Machine-learning estimates, not calculations

With surrogate r2SCAN+rVV10, we obtain for CaAgAs(10$\bar{1}$0) [P$\bar{6}$2m] grown on SrGeTeO$_{6}$(11$\bar{2}$2) [P312] an ideal work of separation (W$_{sep}$) of 1.6 J/m2.

Calculations on Ir$_{4}$Si$_{5}$(001) [P2$_{1}$/m] grown on copper(111) [Fm$\bar{3}$m] with surrogate r2SCAN+rVV10 yield an ideal work of separation (W$_{sep}$) of 3.1 J/m2.

Calculations on platinum dioxide (010) [Pnnm] grown on calcium fluoride (110) [Fm$\bar{3}$m] with surrogate r2SCAN+rVV10 yield an ideal work of separation (W$_{sep}$) of 0.4 J/m2.

With surrogate r2SCAN+rVV10, we obtain for ytterbium(111) [Fm$\bar{3}$m] grown on bismuth oxyselenide (112) [I4/mmm] (remark: this method failed a lab check: work of separation) an ideal work of separation (W$_{sep}$) of 1.9 J/m2.

Calculations on Fm-3m Th(100) on Fm-3m Rb2PbCl6(110) with surrogate r2SCAN+rVV10 (remark: this method failed a lab check: work of separation) yield an ideal work of separation (W$_{sep}$) of 2.8 J/m2.

Calculations on tantalum arsenide (001) [I4$_{1}$md] grown on zirconium monotelluride (10$\bar{1}$0) [P$\bar{6}$m2] with surrogate r2SCAN+rVV10 yield an ideal work of separation (W$_{sep}$) of 2.2 J/m2.

Calculations on scandium antimonide (100) [Fm$\bar{3}$m] grown on RbErS$_{2}$(0001) [R$\bar{3}$m] with surrogate r2SCAN+rVV10 (remark: this method failed a lab check: work of separation) yield an ideal work of separation (W$_{sep}$) of 0.2 J/m2.

With surrogate r2SCAN+rVV10, we obtain for N-terminated molybdenum mononitride (11$\bar{2}$0) (δ-MoN structure) covered by magnesium(0001) (remark: this method has passed no lab check, and failed one on pairs that react) a separation work of 1.8 J/m2.

Calculations on CoGa$_{3}$(111) [P4$_{2}$/mnm] grown on Bi$_{3}$Se$_{4}$(0001) [R$\bar{3}$m] with surrogate r2SCAN+rVV10 yield an ideal work of separation (W$_{sep}$) of 0.9 J/m2.

Calculations on scandium monogermanide (010) [Cmcm] grown on bismuth oxysulfide (110) [Pnnm] with surrogate r2SCAN+rVV10 (remark: this method failed a lab check: work of separation) yield an ideal work of separation (W$_{sep}$) of 1.7 J/m2.

With surrogate r2SCAN+rVV10, we obtain for platinum(100) [Fm$\bar{3}$m] grown on osmium diphosphide (101) [Pnnm] (remark: this method failed a lab check: work of separation) an ideal work of separation (W$_{sep}$) of 3.7 J/m2.

Calculations on holmium(10$\bar{1}$1) [P6$_{3}$/mmc] grown on strontium yttrium oxide (001) [Pnma] with surrogate r2SCAN+rVV10 (remark: this method failed a lab check: work of separation) yield an ideal work of separation (W$_{sep}$) of 1.8 J/m2.